compound & space group & method & E$_{surf}$ [J/m2] \\
\hline
(2 2 1) B12 Zr1 surface & Fm$\bar{3}$m & ML-r²SCAN & 2.83 \\